amorphous 56.5HfO2-25.9SiO2-10Bi2O3-7.6Ta2O5 (mol%); ML-r2SCAN+rVV10 (remark: a learned potential made the glass); density: 7.50 g/cm³
In0.625Al0.0625Ga0.3125P/InxAl1−xP (x = 0.9375) heterojunction grown on GaAs(001); ML-HSE06+SOC (remark: this method failed a lab check); electron barrier from the first layer into the second: -0.15 eV
Ga3CuPd3I6O15 (P-1), temperature: 300; ML-r²SCAN; mean lattice thermal conductivity with one isotope of each element at 300 K by the Boltzmann equation in r2SCAN: 2.68 W/(m K)
ZnHgCd2Se4 (I-42m), Al on Zn's site; ML-HSE (remark: further charges may be stable); transition level above valence band (+1/0): 1.23 eV
SrSiTeO6 (P312), (11-22) surface, from the bulk band edges; ML-HSE; ionization potential: 8.37 eV
ScHfZnAl (P4mm), (001) surface; ML-r²SCAN; surface energy: 1.69 J/m2
amorphous 96.4SiO2-3.6Y2O3 (mol%); an ML model of a learned potential; density: 2.35 g/cm³
Ba2AgPdSi2 (P-6m2); ML-r2SCAN+rVV10; bulk modulus: 58 GPa
Ta13MnNb2S4 (P6_3/mmc); ML-r²SCAN; predicted band gap: 0.00 eV
Mn2Zn3Cd3Te8 (P2/m), (001) face, from the bulk band edges; ML-r2SCAN+rVV10; ionization potential: 5.43 eV
β-Ga2O3/β-Al0.25In0.5Y1.25O3 heterojunction grown on β-AlIn0.25Ga0.75O3(−201); an ML model of a dielectric-dependent hybrid+SOC (remark: this method failed a lab check); electron barrier from the first layer into the second: 1.31 eV
magnesium metastannate (R3c), O-site vacancy; ML-HSE (remark: further charges may be stable); transition level above valence band (+1/0): 2.88 eV
LaIn3I6 (P2_1/c); ML-r2SCAN+rVV10; predicted band gap: 2.36 eV
Pt2Ni7As3 (Fmmm), Pt and Ni on each other's sites, charge: 0; ML-r²SCAN; energy to exchange two nearby atoms: 0.12 eV
Sc2Au3ZnGe4 (P3m1); ML-r²SCAN; formation energy: -0.39 eV/atom
SrHgAl (Pnma), (111) face; ML-r2SCAN+D4; surface energy: 0.74 J/m2
sodium iodide (100) (Fm-3m) on molybdenum ditelluride (0001) (P6_3/mmc); ML-r2SCAN+rVV10 (remark: this method failed a lab check); work of separation: 0.24 J/m²
RbO(001) (Immm) on molybdenum disulfide (0001) (P6_3/mmc); ML-r2SCAN+rVV10 with HSE06 band edges; valence offset (film less substrate): 0.36 eV
yttrium dicarbide deposited on aluminum antimonide (110); ML-r2SCAN with HSE06 band edges (remark: this method failed a lab check); electron barrier: 0.80 eV
iron tetraboride deposited on diamond(110); ML-r²SCAN; interface energy: 3.97 J/m²
La0.5Y0.5ScO3/SrTi0.75Ge0.25O3 on BiAl0.5Sc0.5O3(001); an ML model of a dielectric-dependent hybrid+SOC (remark: this method failed a lab check); hole barrier from the first layer into the second: -0.05 eV
lanthanum(0001) (P6_3/mmc) on top of barium magnesium niobate (01-11) (P-3m1); ML-r2SCAN+rVV10 with HSE06 band edges (remark: this method failed a lab check); electron barrier: 0.16 eV
CaY4MgNi5Ir (F-43m); ML-r²SCAN; plasma frequency: 3.14 eV
P42/mnm TaO2(110) on P63/mcm Sc5Si3(0001); ML-r2SCAN+rVV10 (remark: this method failed a lab check); work of separation: 2.42 J/m²
amorphous 26.4Al2O3-25.6La2O3-34.7SiO2-13.2Y2O3 (mol%); ML-r²SCAN (remark: a learned potential made the glass); formation energy: -3.42 eV/atom
cobalt(0001)/O-ended PtCoO2(01−11) interface; ML-r2SCAN+rVV10 (remark: this method failed a lab check); work of separation: 2.78 J/m²
AuHgO (C2/m); ML-r2SCAN+rVV10; shear modulus: 12.6 GPa
Co with B in solid solution (550 K); ML-r²SCAN; free energy of segregation to grain boundaries: -1.47 eV
Mg2Ag9Zn (P4/mmm); ML-r²SCAN; shear modulus: 26.2 GPa
ScAg2 (P6/mmm); ML-r²SCAN; predicted band gap: 0.00 eV
amorphous 25Al2O3-41.2HfO2-33.8TiO2 (mol%); ML-r2SCAN+rVV10 (remark: a learned potential made the glass); density: 5.82 g/cm³
iridium ditelluride/1L palladium disulfide contact; ML-r2SCAN+rVV10; unrelaxed work of separation: 0.31 J/m²